# Learned estimates of DFT results for possibly hypothetical materials (not calculations)

formula & space group & case & functional & result \\
\hline
Sn$_{2}$Y$_{2}$O$_{5}$S$_{2}$ & I4/mmm, #139 & - & ML-r2SCAN meta-GGA & polaron binding energy E$_{p}$ (holes) 156 meV \\
GaBa$_{2}$GeP & P2$_{1}$/m, #11 & - & ML-r2SCAN+rVV10 & real part of the relative permittivity at 633 nm 6.8 \\
TiTaAl2 & I4/mmm & - & ML-r2SCAN meta-GGA & crystallographic density D$_{x}$ 7.24 g/cm3 \\
Ni$_{9}$Rh$_{2}$Hf & C2/m, #12 & - & ML-r2SCAN meta-GGA & lowest Drude plasma frequency 3.16 eV \\
CdNaCs$_{3}$Cl$_{6}$ & R$\bar{3}$c, #167 & - & ML-r2SCAN+rVV10 & predicted minimum direct energy gap 4.75 eV \\
CaGe6N8 & Imm2 & at 300 K & ML-r2SCAN meta-GGA & tunnelling contribution as a percentage of thermal conductivity 7.1 \\
BeMnMg$_{3}$S$_{5}$ & I$\bar{4}$, #82 & - & ML-r2SCAN+rVV10 & band gap pressure coefficient -39 meV/GPa \\
Al$_{2}$BaTe$_{4}$ & I$\bar{4}$, #82 & - & ML-r2SCAN+rVV10 and r2SCAN & largest longitudinal piezoelectric charge coefficient 8.4 pC/N \\